Estimated by a model fitted to DFT

ML-estimated HSE06 predicts that In on the Al site next to Si on the N site in wurtzite AlN (remark: shallow levels aren't counted) has a +4/+3 thermodynamic level (from VBM) of 0.34 eV. ML-estimated HSE06 gives a single Fe atom replacing Ti with the Li-on-Ti substitution as its nearest neighbour in rutile TiO2 a binding energy of the complex formed via Fe_Ti(0) + Li_Ti(-3) → Fe_Ti–Li_Ti(-3) of 0.07 eV. ML-estimated HSE06 gives Ca on Hf's site next to interstitial Mn in monoclinic HfO2 (remark: shallow levels aren't counted) a 0/-1 ionization level above the VBM of 3.3 eV. estimated HSE06 gives Na on Mo's site next to Ta on Mo's site in 2H-MoS2 (remark: shallow levels aren't counted) a location of ε(-2/-3) above the valence band edge of 1.13 eV. ML-estimated r2SCAN gives the S_O-V_O pair in charge state +2 in LiTaO3 (R3c) (rhombohedral) a migration barrier of 2.04 eV. ML-HSE06 predicts that a nearest-neighbor pair of an extra, interstitial K atom and O in place of one C atom in 4H-SiC (P63mc) (remark: shallow levels aren't counted) has a +1/-1 thermodynamic level (from VBM) of 3.13 eV. estimated HSE06 predicts that a single Hf atom replacing Zr as a nearest neighbour of a single Be atom replacing Hf in Hf0.5Zr0.5O2 in hafnia's polar orthorhombic form, with Hf and Zr in alternate (001) planes has a neutral complex dissociation energy of 0.35 eV. ML-r2SCAN gives Ge_Ga + V_Ga complex in the 0 charge state in GaSb (zinc-blende) a migration energy of 1.65 eV. ML-estimated r2SCAN gives Mg(Ge) diffusing via V(Ge) [-4] in germanium a migration energy of 1.38 eV. ML-estimated HSE06 predicts that Sn substituting for Zn paired with the Mn interstitial at nearest-neighbour distance in zinc-blende ZnS has a neutral-state association energy of 0.72 eV. ML-estimated HSE06 gives a complex of substitutional zinc on the tungsten site and a vanadium interstitial defect in tungstenite (WS$_{2}$) (#194) (remark: shallow levels aren't counted) a donor level (0/+1) above E$_{v}$ of 0.09 eV. surrogate HSE06 gives Cl on N's site next to Sn on Ga's site in wurtzite GaN a binding energy for E_F pinned at the conduction band's bottom of 0.42 eV.